Estimates, from a fitted model

# ML-estimated Debye temperature [kelvins]; ML-estimated bulk modulus [gigapascals]; ML-estimated enthalpy of formation [eV/at.]; ML-estimated thermal conductivity [W/(cm K)]
Mo4P2Te8 is 180, 40.1, -0.32, 0.0393
Nb0.8Rh0.2 is 330, 203, -0.20, 0.272
BaTl2PbSe4 is 140, 27.9, -0.81, 0.00414
DySn2Rh is 240, 99, -0.79, 0.153
BaZn5P4 is 320, 61, -0.57, 0.0177
lutetium iron garnet (Lu3Fe5O12) is 490, 163, -2.55, 0.059
ZrPt2Ge is 220, 186, -0.94, 0.061
ZrP1.7S0.3 is 480, 139, -1.22, 0.078
SAu4In12 is 160, 64, -0.21, 0.207
Sr2CuSe0.1W0.9O6 (space group I4/m) is 360, 138, -2.48, 0.0256
P0.97Co0.03 is 380, 31.8, -0.08, 0.116
RhBi3 is 140, 68, -0.16, 0.062
Sr0.985Ba0.007AsO2.91 is 340, 65, -2.39, 0.0174
KSbTe2 is 160, 24.1, -0.56, 0.0080
Au2W3C is 290, 268, 0.11, 0.179
Na3Ho3SiO8 is 420, 96, -3.23, 0.0172
Ce0.15Pr0.85Si is 310, 76, -0.83, 0.056
CeCr4Ga8 (space group I4/mmm) is 340, 103, -0.27, 0.0473
Ru2As is 330, 219, -0.17, 0.059
YInCu is 290, 80, -0.48, 0.228
LaFePO0.7F0.3 is 350, 99, -2.15, 0.0293
Sr3Ta2Te8 (space group R-3c) is 160, 33.8, -1.05, 0.0057
Cu0.3Cr0.1Mo0.9S2 is 350, 98, -0.83, 0.0322
LiNO2 is 360, 25.7, -1.00, 0.0254